Estimated by a model fitted to DFT

monoclinic HfO2 in P21/c, As on O's site next to interstitial O by ML-predicted HSE06 -> binding energy (attraction positive) for As_O(+3) + O_i(0) → As_O–O_i(+3) 4.38 eV
monoclinic ZrO2, one W atom in place of a host Zr atom paired with the Ca_Zr substitutional defect at nearest-neighbour distance by ML-estimated HSE06 -> binding energy in the neutral charge state 5 eV
anatase TiO2, nearest-neighbor pair of a N interstitial and Hf at a Ti site by ML-predicted HSE06 -> binding energy with pair and constituents neutral 0.04 eV
β-Si3N4, nearest-neighbor pair of Te substituting for N and P in place of one N atom by surrogate HSE06 -> association energy for P_N(0) + Te_N(-1) → P_N–Te_N(-1) 0.7 eV
4H-SiC, nearest-neighbor pair of Ti in place of one Si atom and Se at a Si site by surrogate HSE06 -> binding energy (positive if they attract) (Fermi level at the conduction band's bottom) 0.51 eV
wurtzite AlN, C atom occupying a N site next to interstitial Co by ML-HSE06 -> charge-conserving binding energy for C_N(0) + Co_i(+1) → C_N–Co_i(+1) 1.87 eV
cubic BN, single Hf atom replacing B as a nearest neighbour of an interstitial Li atom by surrogate HSE06 -> binding energy of the pair in charge state -1 2.48 eV
InGaZnO4 in P2/m, Si on O's site next to Sn on In's site, an ordered alloy by ML-estimated HSE06 -> complex binding energy, Si_O(-2) + Sn_In(+1) → Si_O–Sn_In(-1) 1.12 eV
wurtzite GaN in P63mc, Mo_Ga-Be_i pair by estimated HSE06 -> binding energy associated with Mo_Ga(+1) + Be_i(+2) → Mo_Ga–Be_i(+3) -0.7 eV
α-Al2O3, Mg_Al substitutional defect adjacent to Te at a site normally held by O by ML-estimated HSE06 -> binding energy (positive if they attract) (Mg_Al(-1) + Te_O(+2) → Mg_Al–Te_O(+1)) 1.48 eV
germanium, one Sn atom in place of a host Ge atom in the first coordination shell of an extra F atom between lattice sites by estimated HSE06 -> binding energy associated with Sn_Ge(0) + F_i(+1) → Sn_Ge–F_i(+1) -0.02 eV
zinc-blende GaAs, 1NN complex of one Ni atom in an interstitial position with Sr on the Ga sublattice by surrogate HSE06 -> binding energy (positive if they attract) (between neutral defects) 0.71 eV
β-Ga2O3 in C2/m, Ge on Ga's site next to La on Ga's site by estimated HSE06 -> binding energy (positive if they attract) (Ge_Ga(+1) + La_Ga(+1) → Ge_Ga–La_Ga(+2)) -0.14 eV
zinc-blende GaP in F-43m, complex of Ge at a Ga site and Y at a Ga site by ML-HSE06 -> binding energy associated with Ge_Ga(+1) + Y_Ga(0) → Ge_Ga–Y_Ga(+1) 0.06 eV
cuprite Cu2O, P atom occupying a Cu site paired with an Y atom occupying a Cu site by estimated HSE06 -> equilibrium binding energy at mid-gap 0.51 eV
α-quartz SiO2 in P3221, Li on Si's site next to interstitial vanadium (V, which isn't a vacancy) by ML-estimated HSE06 -> pair binding energy ((Li_Si–vanadium_i)^•• from Li_Si^× + vanadium_i^••, positive = bound) 3.42 eV
zinc-blende GaSb in F-43m, nearest-neighbor pair of interstitial Cl and Sr in place of one Ga atom by ML-estimated HSE06 -> association energy for Sr_Ga(-1) + Cl_i(-1) → Sr_Ga–Cl_i(-2) 0.12 eV
HfSiO4 in I41/amd, Zn on the Hf sublattice immediately neighbouring Ba occupying one Hf site by ML-predicted HSE06 -> complex binding energy, Ba_Hf(-2) + Zn_Hf(-2) → Ba_Hf–Zn_Hf(-4) -0.89 eV
zinc-blende ZnTe, Mn_Zn substitution paired with Se in place of one Te atom by surrogate HSE06 -> complex binding energy with E_F at mid-gap 0.25 eV
HfZrO4 in Pc, 1NN complex of Ca substituting for Zr with one Ta atom in place of a host Hf atom, an ordered alloy by ML-HSE06 -> binding energy (positive if they attract) (Ca_Zr(-2) + Ta_Hf(-3) → Ca_Zr–Ta_Hf(-5)) -0.61 eV
rutile GeO2, Si_Ge-Ni_i complex by ML-estimated HSE06 -> binding energy of the +2 complex 0.16 eV
diamond cubic Si, 1NN complex of Ni at an interstitial site with the Si monovacancy by ML-HSE06 -> energy gain upon v_Si(-1) + Ni_i(0) → v_Si–Ni_i(-1) 1.48 eV
2H-WSe2 in P63/mmc, Ca_W-In_W complex by ML-HSE06 -> binding energy, neutral complex from neutral partners 0.95 eV
wurtzite ZnO in P63mc, C on the O sublattice as a nearest neighbour of Cu at a site normally held by Zn by ML-estimated HSE06 -> reaction energy gain for C_O(0) + Cu_Zn(0) → C_O–Cu_Zn(0) 0.6 eV